Surrogate-model predictions

Within ML-predicted HSE06, the Ca–Sn complex (Ca_Al–Sn_La) in rhombohedral AlLaO₃ (space group R3̄c) (remark: shallow levels aren't counted) is found to have a transition level ε(+1/0) measured from the VBM of 0.6 eV. Within ML-HSE06, the Ag–F complex (Ag_Zn–Fᵢ) in zinc-blende ZnS (remark: shallow levels aren't counted) is found to have a transition level ε(+1/0) measured from the VBM of 0.01 eV. Within estimated HSE06, the Si–Y complex (Si_In–Y_In) in ZnGaInO₄ (space group P2/m) (chemically ordered alloy) is found to have a binding energy Eb (neutral defects, energy cost of separating the pair) of 0.2 eV. The Al–Na complex (Al_Ti–Naᵢ) in anatase TiO₂ was studied in estimated HSE06, where its binding energy Eb (neutral defects, energy cost of separating the pair) equals 3.19 eV. The Mg–Cl complex (Mg_Ga–Clᵢ) in monoclinic Ga₂O₃ was studied in ML-predicted HSE06 (remark: shallow levels aren't counted), where its transition level ε(-1/-2) measured from the VBM equals 3.95 eV. Within ML-estimated HSE06, Asᵢ migration in wurtzite ZnO (1+ charge state) is found to have a migration barrier of 0.92 eV. Mo on B's site next to Sr on B's site in h-BN (space group P63/mmc) was studied in surrogate HSE06 (remark: shallow levels aren't counted), where its transition level ε(0/-1) measured from the VBM equals 4.09 eV. The Al–Ga complex (Al_Si–Ga_Si) in diamond cubic Si was studied in ML-predicted HSE06, where its binding energy Eb (neutral defects, energy cost of separating the pair) equals 0.6 eV. The N–P complex (N_Ga–P_N) in wurtzite GaN was studied in ML-predicted HSE06 (remark: shallow levels aren't counted), where its transition level ε(+2/+1) measured from the VBM equals 0.83 eV. Within ML-HSE06, the Pd–N complex (Pd_Ge–Nᵢ) in diamond-cubic Ge (space group Fd3̄m) is found to have a binding energy Eb (Fermi energy at the valence band edge, energy cost of separating the pair) of 0.97 eV. Within ML-predicted HSE06, the Ba–Ca complex (Ba_Al–Ca_Al) in alpha-Al₂O₃ (space group R3̄c) (remark: shallow levels aren't counted) is found to have a transition level ε(+1/0) measured from the VBM of 0.98 eV. Within ML-estimated HSE06, In-vacancy-assisted migration of In-site Li in bixbyite In₂O₃ (5- charge state) is found to have a migration barrier of 1.6 eV.